Estimated by a model fitted to DFT

formula, functional, work of separation [J m-2]
Cu2O(110) (Pn-3m)/Cs2GeF6(111) (Fm-3m) interface, ML-predicted r2SCAN+rVV10, 0.5